# Predictions of a model fitted to DFT (not first-principles results)

We ran ML-DFT-r2SCAN on the (110) face of Co2MnO6 (space group #64) (from the bulk band edges) and found that its E_vac − E_VBM is 7.23 eV.
When the (001) face of SrGeOS2 (space group #19) (from the bulk band edges) is calculated with ML-DFT-r2SCAN, the E_vac − E_VBM is 5.76 eV.
When the (110) face of AlHfVO6 (space group #13) (from the bulk band edges) is calculated with ML-DFT-r2SCAN, the E_vac − E_VBM is 7.89 eV.
When the (010) face of AgHfF5 (space group #71) (from the bulk band edges) is calculated with ML-DFT-r2SCAN, the E_vac − E_VBM is 7.19 eV.
We ran ML-r2SCAN+U+rVV10 on the (113) surface of Y2Cr3F8 (space group P-1) (from the bulk band edges) and found that its E_vac − E_VBM is 4.21 eV.
We ran ML-DFT-HSE06 on the (100) surface of AgAlGeSe4 (space group I-4) (from the bulk band edges) and found that its E_vac − E_VBM is 6.92 eV.
We ran ML-DFT-HSE06 on the (10-1) face of SrThCl6 (space group #2) (from the bulk band edges) and found that its E_vac − E_VBM is 8.64 eV.
When the (101) surface of Ag6Hg3Ge5Se4S12 (space group Cm) (from the bulk band edges) is calculated with ML-DFT-HSE06, the E_vac − E_VBM is 6.25 eV.
We ran ML-DFT-r2SCAN on the (103) face of CsRbTeO4 (space group #128) (from the bulk band edges) and found that its E_vac − E_VBM is 6.21 eV.
When the (11-20) surface of Y6UO12 (space group R-3) (from the bulk band edges) is calculated with ML-DFT-HSE06, the E_vac − E_VBM is 5.21 eV.
We ran ML-DFT-HSE06 on the (110) face of sphalerite zinc telluride (from the bulk band edges) and found that its E_vac − E_VBM is 5.63 eV.
When the (010) face of Cu9O2(AsO4)4(OH)2 (space group #2) (from the bulk band edges) is calculated with ML-DFT-r2SCAN, the E_vac − E_VBM is 6.69 eV.
When the (011) face of Zn11BeTi24O60 (space group #44) (from the bulk band edges) is calculated with ML-DFT-HSE06, the E_vac − E_VBM is 7.91 eV.
When the (010) face of Ag2GeS3 (space group #36) (from the bulk band edges) is calculated with ML-DFT-HSE06, the E_vac − E_VBM is 6.26 eV.
When the (111) face of BaLa3TiGa3As2O17 (space group #2) (from the bulk band edges) is calculated with ML-DFT-HSE06, the E_vac − E_VBM is 7.09 eV.
When the (100) face of rubidium permanganate (RbMnO4) (space group #62) (from the bulk band edges) is calculated with ML-DFT-r2SCAN, the E_vac − E_VBM is 7.18 eV.
We ran ML-DFT-HSE06 on the (203) surface of Fr2Li2P2Se6 (space group C2/m) (from the bulk band edges) and found that its E_vac − E_VBM is 5.29 eV.
When the (010) face of Ag2CdGeO4 (space group #31) (from the bulk band edges) is calculated with ML-DFT-r2SCAN, the E_vac − E_VBM is 5.76 eV.
When the (001) surface of BaW2O6 (space group C2/m) (from the bulk band edges) is calculated with ML-DFT-HSE06, the E_vac − E_VBM is 2.44 eV.
We ran ML-DFT-HSE06 on the (2-1-14) face of MgPtIrO6 (space group #163) (from the bulk band edges) and found that its E_vac − E_VBM is 7.38 eV.
When the (1-10) face of USe4Br5 (space group #2) (from the bulk band edges) is calculated with ML-r2SCAN+rVV10, the E_vac − E_VBM is 6.19 eV.
When the (210) surface of GaBP2 (space group P213) (from the bulk band edges) is calculated with ML-DFT-r2SCAN, the E_vac − E_VBM is 5.38 eV.
We ran ML-DFT-r2SCAN on the (100) face of Sb2MgO6 (space group #136) (from the bulk band edges) and found that its E_vac − E_VBM is 8.71 eV.
We ran ML-r2SCAN+rVV10 on the (10-14) face of MgCdSeS (space group #160) (from the bulk band edges) and found that its E_vac − E_VBM is 5.91 eV.
We ran ML-DFT-HSE06 on the (110) surface of Na3BiSe3 (space group P213) (from the bulk band edges) and found that its E_vac − E_VBM is 5.40 eV.
When the (11-1) face of USb2O6 (space group #12) (from the bulk band edges) is calculated with ML-DFT-HSE06, the E_vac − E_VBM is 6.56 eV.
We ran ML-DFT-HSE06 on the (110) face of TlU3O9 (space group #65) (from the bulk band edges) and found that its E_vac − E_VBM is 6.50 eV.
When the (010) surface of Ga2SnO4 (space group Ama2) (from the bulk band edges) is calculated with ML-DFT-HSE06, the E_vac − E_VBM is 7.02 eV.
When the (001) face of Al5BiP4 (space group #82) (from the bulk band edges) is calculated with ML-DFT-HSE06, the E_vac − E_VBM is 5.80 eV.
When the (11-20) face of KTiIO6 (space group #149) (from the bulk band edges) is calculated with ML-DFT-r2SCAN, the E_vac − E_VBM is 7.90 eV.
When the (010) face of La3GaO6 (space group #36) (from the bulk band edges) is calculated with ML-DFT-r2SCAN, the E_vac − E_VBM is 5.85 eV.
We ran ML-DFT-HSE06 on the (010) face of thortveitite-type cobalt pyrophosphate (from the bulk band edges) and found that its E_vac − E_VBM is 7.26 eV.